# Properties predicted by machine learning for possibly hypothetical materials (not calculations)

Within ML-r²SCAN, gallium in aluminum at 800 K is found to have a grain boundary segregation free energy of -0.24 eV. Within ML-r²SCAN, nitrogen in aluminum at 550 K is found to have a grain boundary segregation free energy of -0.36 eV. magnesium in copper at 800 K was studied in ML-r²SCAN, where its grain boundary segregation free energy equals -0.45 eV. aluminum in tantalum at 550 K was studied in ML-r²SCAN, where its grain boundary segregation free energy equals -0.62 eV. Within ML-r²SCAN, vanadium in palladium at 750 K is found to have a grain boundary segregation free energy of -0.08 eV. Within ML-r²SCAN, N in Cu at 450 K is found to have a grain boundary segregation free energy of -0.66 eV. Within ML-r²SCAN, Ti in hcp Co at 850 K is found to have a grain boundary segregation free energy of -0.30 eV. Se in Rh at 850 K was studied in ML-r²SCAN, where its grain boundary segregation free energy equals -1.07 eV.